ML estimates for possibly hypothetical materials:

Calculations on the β-Ga1.5In0.5O3–β-Al0.5In0.25Ga1.25O3 heterointerface grown on β-AlGaO3(−201) with an ML model of a dielectric-dependent hybrid + spin-orbit coupling (remark: this method failed a lab check) yield a hole barrier from the first layer into the second of 0.2 eV.